Surrogate-model predictions

sinoite (Si₂N₂O), nearest-neighbor Li_Si–N_O pair by ML-estimated DFT-HSE06 (remark: shallow levels aren't counted) → (0/-1) defect level above the top of the valence band 1.94 eV
monoclinic HfO2 (P21/c), interstitial O next to interstitial vanadium (V, which isn't a vacancy) by surrogate DFT-HSE06 (remark: shallow levels aren't counted) → (+3/+1) defect level above the top of the valence band 1.52 eV
c-Si, nearest-neighbor Mg_Si–Ti_Si pair by ML-DFT-HSE06 (remark: shallow levels aren't counted) → (0/-1) defect level above the top of the valence band 0.65 eV
alpha-quartz SiO₂ (P3₂21, trigonal), nearest-neighbor Sc_Si–Sc_Si pair by ML-DFT-HSE06 (remark: shallow levels aren't counted) → (0/-1) defect level above the top of the valence band 1.69 eV
cubic Sc₂O₃ (Ia-3, cubic), nearest-neighbor Be_Sc–In_Sc pair by ML-estimated DFT-HSE06 (remark: shallow levels aren't counted) → (0/-1) defect level above the top of the valence band 1.09 eV
α-Al₂O₃ (R-3c, rhombohedral), nearest-neighbor Be_Al–Y_Al pair by ML-predicted DFT-HSE06 (remark: shallow levels aren't counted) → (+2/+1) defect level above the top of the valence band 0.33 eV
h-BN, nearest-neighbor Al_B–Ga_B pair by ML-DFT-HSE06 (remark: shallow levels aren't counted) → (0/-2) defect level above the top of the valence band 4.75 eV
2H-WSe₂, nearest-neighbor N_Se–Na_W pair by ML-DFT-HSE06 (remark: shallow levels aren't counted) → (-1/-2) defect level above the top of the valence band 0.77 eV
beta-Ga₂O₃ (C2/m, monoclinic), nearest-neighbor Sb_Ga–Te_O pair by ML-estimated DFT-HSE06 (remark: shallow levels aren't counted) → (+4/+2) defect level above the top of the valence band 0.94 eV
4H-SiC (P6₃mc, hexagonal), nearest-neighbor Fe_C–Hᵢ pair by ML-predicted DFT-HSE06 (remark: shallow levels aren't counted) → (-1/-2) defect level above the top of the valence band 2.9 eV
HfSiO₄ (I4₁/amd, tetragonal), nearest-neighbor Y_Hf–Zn_Si pair by ML-DFT-HSE06 (remark: shallow levels aren't counted) → (-1/-2) defect level above the top of the valence band 1.71 eV
zinc blende SiGe, nearest-neighbor Cd_Ge–Liᵢ pair, ordered arrangement of the alloy atoms by surrogate DFT-HSE06 (remark: shallow levels aren't counted) → (0/-1) defect level above the top of the valence band 0.16 eV
zinc-blende InP (F-43m), As on In's site next to Zn on In's site by ML-predicted DFT-HSE06 (remark: shallow levels aren't counted) → (+1/0) defect level above the top of the valence band 0.89 eV
rutile TiO2 (P42/mnm), Ga on Ti's site next to N on O's site by surrogate DFT-HSE06 (remark: shallow levels aren't counted) → (+3/-2) defect level above the top of the valence band 1.7 eV
CaF₂ (Fm-3m, cubic), nearest-neighbor Mg_Ca–Ti_Ca pair by ML-estimated DFT-HSE06 (remark: shallow levels aren't counted) → (+2/+1) defect level above the top of the valence band 4.32 eV
diamond (C), nearest-neighbor Va_C–Fᵢ pair by ML-predicted DFT-HSE06 (remark: shallow levels aren't counted) → (0/-1) defect level above the top of the valence band 1.56 eV
diamond-cubic Ge, complex formed by a Cl interstitial and a vanadium interstitial by ML-estimated DFT-HSE06 (remark: shallow levels aren't counted) → (+2/+1) defect level above the top of the valence band 0.29 eV
A-La₂O₃, nearest-neighbor Re_La–Sn_La pair by surrogate DFT-HSE06 (remark: shallow levels aren't counted) → (+4/+3) defect level above the top of the valence band 1.73 eV
wurtzite ZnO, nearest-neighbor C_O–Mg_Zn pair by ML-DFT-HSE06 (remark: shallow levels aren't counted) → (0/-1) defect level above the top of the valence band 1.94 eV
molybdenite (MoS₂) (P6₃/mmc, hexagonal), nearest-neighbor Ca_Mo–Ta_Mo pair by ML-DFT-HSE06 (remark: shallow levels aren't counted) → (0/-1) defect level above the top of the valence band 0.21 eV
zinc blende GaSb, nearest-neighbor Ti_Ga–Va_Sb pair by ML-estimated DFT-HSE06 (remark: shallow levels aren't counted) → (0/-1) defect level above the top of the valence band 0.6 eV
rhombohedral LaAlO₃ (R-3c, rhombohedral), nearest-neighbor F_O–S_O pair by surrogate DFT-HSE06 (remark: shallow levels aren't counted) → (+5/+3) defect level above the top of the valence band 0.92 eV
cubic GaAs, nearest-neighbor Ga_As–Ti_Ga pair by surrogate DFT-HSE06 (remark: shallow levels aren't counted) → (0/-1) defect level above the top of the valence band 0.45 eV
rutile SnO₂ (P4₂/mnm, tetragonal), nearest-neighbor Ca_Sn–P_O pair by ML-predicted DFT-HSE06 (remark: shallow levels aren't counted) → (+3/+1) defect level above the top of the valence band 1.67 eV